Throughout this document, values are a machine-learned model's estimates of what the named functional would produce, not calculations or measurements. Some random noise has been added.

Note on the Fe(110)/Al-ended γ-LiAlO2-type LiAlO2(101) interface after the addition of Cl at an areal density of 8.4 nm^-2 (remark: not checked against measurements): interfacial work of separation with ML-r2SCAN is about 0.04 J/m2.
With exchange and correlation described by ML-r2SCAN+rVV10, the relaxed work of separation (impurity left on the energetically preferred surface) for the Cu3Au(111)-on-Co-ended FeSi-type CoSi(111) interface carrying a sheet density of 7.0e14 H atoms per cm² (remark: this method has passed no lab check, and failed one on pairs that react) is 2.03 J/m2.
In the ML-r2SCAN+rVV10 description of a film of Ru(0001) on Ti-ended tetragonal perovskite-type PbTiO3(100) with an amount of B equivalent to 0.35 ML at the interface (remark: this method failed a lab check: a work of adhesion's change between two substrates), the relaxed work of separation is 2.58 J/m².
In the case of the interface between Au(111) and rutile-type SnO2(101) containing B at an areal density of 12.0 nm^-2 (remark: this method failed a lab check: a work of adhesion's change between two substrates), the interfacial work of separation (both surfaces relaxed, impurity retained by the one that binds it more strongly) from ML-r2SCAN+rVV10 is about 1.2 J/m².
Q: What is the ML-r2SCAN relaxed work of separation for the K(110)/TiAl-ended antiperovskite-type Ti3AlC(001) interface after the addition of 2.9 atoms of C per square nanometre (remark: not checked against measurements)? A: 0.6 J/m².
